Estimates for ideal, clean interfaces

Compound	Functional	Remark	W_sep [J m-2]
orthorhombic Pd7Se4(100) with a D03 LaMg3(100) overlayer	ML-estimated r2SCAN+rVV10	-	3.4
hexagonal NbSi2(0001) with a B2 PrMg(111) overlayer	ML-estimated r2SCAN+rVV10	-	2.6
orthorhombic La3TaO7(100) with a tetragonal Cr5B3(001) overlayer	ML-estimated r2SCAN+rVV10	this method failed a lab check: work of separation	1.2
TiO2(110) [P4_2/mnm] with a hexagonal Ru2B3(10-10) overlayer	ML-estimated r2SCAN+rVV10	this method failed a lab check: work of separation	1.8
tetragonal Cr5B3(101) with a tetragonal MoO2(100) overlayer	ML-estimated r2SCAN+rVV10	-	3.2
hexagonal PbI2(0001) with a fluorite CaF2(111) overlayer	ML-estimated r2SCAN+rVV10	-	0.2
fcc Ag(111) with an α-Pa(101) overlayer	ML-estimated r2SCAN+rVV10	-	2.6
orthorhombic BeSiN2(010) with a hexagonal Mn5Ge3(10-10) overlayer	ML-estimated r2SCAN+rVV10	this method failed a lab check: work of separation	1.8